Estimates, from a fitted model

# ML-estimated mean atomic volume [Å³]; ML-estimated formation enthalpy [eV per atom]
Mg2Os2Th [I4/mmm] | 19.9 -0.18
Cr2U3Ge7 | 18.1 -0.40
Rh3Al2Pu | 15.9 -0.95
U3H2SCl12 | 25 -1.76
In10LiTbPu3 | 25 -0.47
V4UNa14H10O15 | 12.1 -1.69
SrThSb2Se8 | 28 -0.95
NpClO5 | 16.6 -1.61
Rb2Ca12U2O23F6 [P1] | 14.6 -2.98